# Properties predicted by machine learning for materials that may not exist (not simulated directly)

amorphous Si49La37Sc14 oxynitride with 34% N was studied in ML-r²SCAN (remark: a learned potential made the glass), where its formation energy equals -2.68 eV/atom.
Within ML-r²SCAN with HSE06 band edges, the interface between TaSi2 and diamond(110) (remark: this method failed a lab check) is found to have an electron barrier of 4.32 eV.
amorphous Sb62Y20Sc18 oxide was studied in an ML model of a learned potential, where its density equals 4.57 g/cm³.
Within ML-r²SCAN, crystalline Au3Lu on amorphous HfO2 (remark: a learned potential made the glass) is found to have a unrelaxed work of separation of 2.31 J/m².
Within ML-r²SCAN+rVV10, Cs4Li4Sc2AuCl13 (R-3, rhombohedral) is found to have a hole mass of 6.6 m_e.
GaScS2 (R-3m) (at 300 K) was studied in ML-r²SCAN, where its isotopically pure lattice thermal conductivity equals 1.60 W/(m K).
VCoSi on Ga2AsP(110) was studied in ML-r²SCAN with HSE06 band edges (remark: this method failed a lab check), where its electron barrier equals 0.98 eV.
A neutral silicon monovacancy in Si3Ga (Fm-3m, cubic) (Si-rich) was studied in ML-r²SCAN, where its formation energy equals 0.73 eV.
Within ML-RPBE, the (10-11) surface of ZrTe (P-62m) is found to have an adsorption energy of O by RPBE of -2.31 eV.
The (10-11) face of Pd3S8 (R-3, rhombohedral) was studied in ML-RPBE, where its adsorption energy of N by RPBE equals 1.42 eV.
Within ML-r²SCAN+rVV10, Tl2Zn3O4 (Ibam, orthorhombic) is found to have a shear modulus of 19.6 GPa.
a-In12Se69S19 was studied in ML-r²SCAN with HSE06's shift (remark: a learned potential made the glass; this method failed a lab check), where its predicted Tauc gap equals 1.38 eV.